| Compound | Symmetry | Functional | Remark | Result |
|---|---|---|---|---|
| monoclinic Sr₂Sc₂O₅ | C2/m | ML-DFT (r2SCAN) | - | hole mass 2.07 m_e |
| orthorhombic Mn₂Ge₃(131) surface | Cmcm | ML-DFT (r2SCAN) | - | work function 4.39 eV |
| HfNi₂Ga on AlN(101̄0) | - | ML-r2SCAN with HSE06 band edges | this method failed a lab check | electron barrier 2.64 eV |
| CaNi9In2 | I41/amd | ML-DFT (r2SCAN) | - | formation energy -0.11 eV/atom |
| orthorhombic Gd₂SO₆ | Ibam | ML-PBEsol+U | - | electronic permittivity 3.85 |
| amorphous In15Ta7Se78 | - | ML-r2SCAN with HSE06's shift | a learned potential made the glass; this method failed a lab check | predicted Tauc gap 1.35 eV |
| hexagonal Ga₃Sn₃Ge₉Au | P6̄2m | ML-DFT (r2SCAN) | - | bulk modulus 63 GPa |
| hexagonal SmHf₅ | P6/mmm | ML-DFT (r2SCAN) | - | phonon-limited resistivity at 300 K 52 μΩ cm |
| monoclinic Pm₂GeO₅ | P2₁/c | ML-hybrid DFT (HSE06) | - | electronic permittivity 3.55 |
| hexagonal CaRu₂Zn₃ | P6/mmm | ML-DFT (r2SCAN) | - | plasma frequency 3.72 eV |
| amorphous Ti₀.₈₁Pb₀.₁W₀.₀₉O₁.₉₉ | - | ML-r2SCAN+rVV10 | a learned potential made the glass | density 4.88 g/cm³ |
| Tm on SiGe(110) | - | ML-r2SCAN with HSE06 band edges | this method failed a lab check; 4f levels left out | electron barrier 0.56 eV |
| orthorhombic Rh₆MgIn₅(132) surface | Cmmm | ML-DFT (r2SCAN) | - | work function 4.56 eV |
| amorphous Sb5Si3Te88Se4 | - | ML-r2SCAN+rVV10 | a learned potential made the glass | density 5.62 g/cm³ |
| junction between KTaO₃ and BiGaₓLu₁₋ₓO₃ (x = 0.5), strained to KTaO₃ (001) | - | an ML model of a dielectric-dependent hybrid with spin–orbit coupling | this method failed a lab check | hole barrier from the first layer into the second -0.97 eV |
| Ca-terminated CaTiO₃(010) covered by In(101) | - | ML-r2SCAN+rVV10 with HSE06 band edges | - | electron barrier 0.70 eV |
| triclinic Sr₁₀As₂Se₇ | P1̄ | ML-HSE06+D3 | - | formation energy -2.02 eV/atom |
| single-layer WSi₂N₄ on a Cu₃Au(111) electrode | - | ML-r2SCAN+rVV10 with HSE06 band edges | this method failed a lab check | electron barrier 1.38 eV |
| Cr(110) on ReO3(110) (rhenium trioxide structure) | - | ML-r2SCAN+rVV10 | this method failed a lab check | work of separation 3.03 J/m² |
| NaCsH2 | R-3m | ML-DFT (r2SCAN) | - | mean electron effective mass 0.49 m_e |
| monoclinic CdB₂O₄ | C2/c | ML-hybrid DFT (HSE06) | - | electronic permittivity 3.22 |
| monoclinic TaNb₄B₄ | Cm | ML-r2SCAN, quasi-harmonic to first order | - | mean linear thermal expansion at 300 K by r2SCAN 5.1 10⁻⁶/K |
| trigonal ScGa₃S₆ | P3̄1c | ML-HSE06 with spin-orbit coupling where it matters, averaged at 300 K | - | mean hole mass in HSE06 1.52 mₑ |
| TaNi₂ on CdSe(101̄0) | - | ML-DFT (r2SCAN) | - | interface energy 1.05 J/m² |